ML-r²SCAN gives a (10-14)-oriented surface of Al3PdPu2 [No. 166] an E_vac − E_F of 3.4 eV. ML-r2SCAN+rVV10 gives amorphous S-Se-Si-Ge (28 at.% Se, 10 at.% Si and 6 at.% Ge, balance S) (remark: a learned potential made the glass) a Young modulus of 11 GPa. ML-r²SCAN gives BiMo/a-HfSiO4 (remark: a learned potential made the glass; this method failed a lab check) an effective work function of 4.3 eV. ML-r²SCAN predicts that Re in Al at 400 K has a ΔG_seg (bulk → GB) of -0.3 eV. ML-r²SCAN gives a (01-12)-oriented surface of B18CCr3Re3 [No. 166] an E_vac − E_F of 5.0 eV. ML-r²SCAN predicts that Cd2F5Na [No. 156] has an estimated E_g of 3.7 eV. ML-HSE06+SOC predicts that the InxGa1−xSb (x = 0.1875)/Al0.8125Ga0.1875As0.4375Sb0.5625 heterojunction, (001) orientation, at the in-plane lattice constant of GaSb (remark: this method failed a lab check) has a conduction band lineup (second layer measured from the first layer) of 0.3 eV. ML-r²SCAN gives Ir5Ru [No. 38] a G of 200 GPa. ML-r2SCAN+rVV10 with HSE06 band edges predicts that the single-layer WS2/Ag(111) interface (remark: this method failed a lab check) has an n-type Schottky barrier height of 0.4 eV. ML-r2SCAN+rVV10 gives amorphous SiWON (27.9 at.% Si, 4.5 at.% W, 64.2 at.% O and 3.4 at.% N) (remark: a learned potential made the glass) a gravimetric density of 2.9 g/cm^3. ML-HSE gives Br4ClFr4HMg [No. 10] an estimated E_g of 4.4 eV. ML-r2SCAN+rVV10 predicts that amorphous S-Si (19 at.% Si, balance S) (remark: a learned potential made the glass) has a formation energy of -0.3 eV atom⁻¹. ML-r2SCAN+rVV10 gives amorphous Si54B46 oxynitride with 40% N (remark: a learned potential made the glass) a Young modulus of 94 GPa. ML-r2SCAN with HSE06 band edges gives a Rb-on-Cs antisite in Cs2NpO5Rb [No. 71] (in the growth that favours it most) (remark: further charges may be stable) a formation energy (E_F = E_g/2) of 0.1 eV. ML-HSE gives FO2Rb2V [No. 2] an estimated E_g of 2.9 eV. ML-r2SCAN+rVV10 predicts that the Mo-terminated A15-type Mo3Si(001)/Pd(001) interface (remark: this method failed a lab check) has a work of separation of 4.5 J/m². ML-r²SCAN gives Ba3GaO6Rh [No. 167] a static dielectric constant of 15. ML-r2SCAN+rVV10 gives a (103)-oriented surface of Hf2Zn3 [No. 139] an E_vac − E_F of 4.1 eV. ML-HSE predicts that Ag4AlIn3O32Se8 [No. 12] has an estimated E_g of 2.9 eV. ML-r2SCAN+U and HSE06 gives CoF7Sr [No. 166] a high-frequency relative permittivity of 3.0. ML-r2SCAN with HSE06's shift gives amorphous zirconium hafnium lanthanum oxide (Zr0.41Hf0.31La0.28O1.86) (remark: a learned potential made the glass; this method failed a lab check) an estimated optical band gap E_g from the Tauc plot of 5.3 eV. ML-r²SCAN gives Y2(CN2)NBr [Cmmm] a m_h* of 1.3 m₀. ML-r²SCAN predicts that amorphous As-Sb (23 at.% Sb, balance As) (remark: a learned potential made the glass) has a zero-frequency dielectric constant of 24. ML-r²SCAN gives largely disordered V3Ta/a-HfSiO4, with 7 O/nm² at the interface (remark: a learned potential made the glass; this method failed a lab check) an effective work function of 4.4 eV. ML-r2SCAN+rVV10 gives bilayer FeGa2S4 (remark: this method failed a lab check) a work of separation of 0.26 J/m². ML-r2SCAN with HSE06 band edges predicts that YS in contact with GaAs(100) (remark: this method failed a lab check) has an n-type Schottky barrier height of 0.8 eV. ML-r²SCAN predicts that H4O5RbSb [No. 2] (remark: without LO-TO splitting) has a maximum zone-center phonon frequency (no LO-TO splitting) of 3767 cm⁻¹. ML-HSE06+SOC predicts that the InP1−xSbx (x = 0.5)/CdS0.375Se0.375Te0.25 heterojunction, (001) orientation, at the in-plane lattice constant of InAs0.25P0.75 (remark: this method failed a lab check) has a conduction band lineup (second layer measured from the first layer) of -0.2 eV. ML-r2SCAN+rVV10 gives amorphous Nb-S-Sb-Si (31 at.% S, 27 at.% Sb and 9 at.% Si, balance Nb) (remark: a learned potential made the glass) a gravimetric density of 5.5 g/cm^3. ML-r²SCAN predicts that a dilute Ga solute in Hf [No. 191] has an enthalpy of dissolution of the solute from its elemental form of -0.6 eV. ML-r²SCAN predicts that a dilute S solute in Fe [No. 223] has an enthalpy of dissolution of the solute from its elemental form of 0.4 eV. ML-r2SCAN+U predicts that CaCdO6Si2 [No. 15] has a m_h* of 4 m₀.